Machine-learning estimates, not calculations

compound & functional & remark & interface separation energy [J m⁻²] \\
\hline
antifluorite Rh2P(100) on top of orthorhombic RuB2(110) & estimated r2SCAN+rVV10 & - & 4.74 \\
Pbcn W2C(101) on I41/amd YPO4(100) & estimated r2SCAN+rVV10 & this method failed a lab check: work of separation & 1.53 \\
cubic perovskite RbCaF3(100) on top of cubic GaSb(100) & estimated r2SCAN+rVV10 & - & 0.58 \\
cubic HoTe(100) on top of defect chalcopyrite ZnAl2Te4(100) & estimated r2SCAN+rVV10 & this method failed a lab check: work of separation & 0.49 \\
cubic PbTe(100) on top of hexagonal InGaO3(10-12) & estimated r2SCAN+rVV10 & - & 0.67 \\
fcc Cu(110) on top of hexagonal Ru(10-11) & estimated r2SCAN+rVV10 & - & 3.83 \\
tetragonal TaMoN(001) on top of cubic PbTiO3(100) & estimated r2SCAN+rVV10 & this method failed a lab check: work of separation & 1.87 \\
orthorhombic LaLuO3(100) on top of cubic CdS(100) & estimated r2SCAN+rVV10 & - & 0.8 \\
cubic MgPd(111) on top of cubic FeRh(110) & estimated r2SCAN+rVV10 & - & 2.97 \\
cubic TmMg(100) on top of hexagonal Sr(0001) & estimated r2SCAN+rVV10 & - & 1.42 \\
cubic Co2MnSi(110) on top of orthorhombic Ca3SiO(100) & estimated r2SCAN+rVV10 & this method failed a lab check: work of separation & 1.64 \\
hexagonal Tc(10-11) on top of tetragonal Mo5Si3(101) & estimated r2SCAN+rVV10 & - & 5.06 \\